The numbers that follow are not calculations or measurements: all are machine-learned estimates of what the specified method would give. Some random noise has been added.

The value we adopt for the ML-DFT (r2SCAN) segregation energy (negative when the best interface site is more stable than a site inside the semiconductor) of substitutional S on the Si site at the interface that Si(110) forms with IrSi (MnP type) (remark: an idealized interface) is -2.2 eV.
Q: What is the ML-DFT (r2SCAN) relaxed work of separation (impurity left on the energetically preferred surface) for a layer of Pb(111) on a substrate of Ti-terminated Ti₂AlC(0001) with 4.1e14 S atoms per square centimetre sandwiched between them (remark: not checked against measurements)? A: 0.7 J m-2.
Entry for W on Ce's site next to interstitial N in ceria (CeO2) (Fm-3m): ML-hybrid DFT (HSE06) binding energy (positive if they attract) (between neutral defects) = 1.6 eV.
With ML-hybrid DFT (HSE06), the total binding energy (energy released on assembling the neutral cluster from isolated neutral defects) for the dopant-decorated vacancy Te2V in germanium (Ge) is 5.0 eV.
In the ML-hybrid DFT (HSE06) description of the Se-N pair (Se_O–N_O) in zircon (ZrSiO4), the binding energy (positive if they attract) (between neutral defects) is 0.1 eV.
The ML-hybrid DFT (HSE06) association energy (neutral defects, energy released on pairing) for the Cu interstitial neighboring the Ag interstitial in zinc-blende SiGe (atomically ordered alloy) is 0.33 eV.
Note on the YS/Si(111) heterointerface hosting the Ru_i defect (remark: an idealized interface): segregation energy (dopant energy at the best interface site minus that inside the semiconductor) with ML-DFT (r2SCAN) is -1.0 eV.
For the In(101)/ZrSi₂(001) interface with 5.5e14 atoms/cm² of Cr (remark: not checked against measurements), we find the ML-DFT (r2SCAN) work of separation after relaxation to be about 1.69 J m-2.
For the energy of segregation (dopant at the optimal interface site minus dopant in the semiconductor) of Pt at an interstitial site located at the Ge(111)/Zr₅Ge₃ (Mn5Si3 type) boundary (remark: an idealized interface), ML-DFT (r2SCAN) yields -2.1 eV.
According to ML-hybrid DFT (HSE06), the pair binding energy for neutral defects (positive if bound) for Hf on W's site next to interstitial Li in 2H-WSe2 (P63/mmc) equals 1.3 eV.
As for the NiAl(110)/rock salt-structured TaN(110) boundary decorated with a sheet density of 7.3e14 Zr atoms per cm² (remark: not checked against measurements), the separation energy per unit area (after relaxation, impurity kept on the side that minimizes the energy) with ML-DFT (r2SCAN) comes out at 3.0 J m-2.
The entry for a defect pair of a Si substitutional on P and a Li interstitial in GaP records the ML-hybrid DFT (HSE06) binding energy for neutral defects (positive = bound) as 2.0 eV.
Within ML-DFT (r2SCAN), the interface segregation energy (lowest-energy interface site minus semiconductor bulk site) for an interface between Sr (fcc) and SiGe(001) containing a single N interstitial (remark: an idealized interface) comes to -2.6 eV.
For reference, the ML-hybrid DFT (HSE06) trapping energy (energy released when the neutral cluster binds one more neutral interstitial) for an interstitial Li atom attached to a vacancy decorated with two Al on adjacent substitutional sites in diamond cubic Si (Fd-3m) is 0.9 eV.
According to ML-DFT (r2SCAN), the best-site segregation energy (interface minus semiconductor interior) for the Sc interstitial in the interfacial region of Gd₃Si₅/Si(110) (remark: an idealized interface) equals -3.0 eV.
Here the pairing energy (neutral pair from neutral constituents, positive means attraction) for an interstitial lithium atom next to substitutional bismuth in Ge is given by ML-hybrid DFT (HSE06) as 0.4 eV.
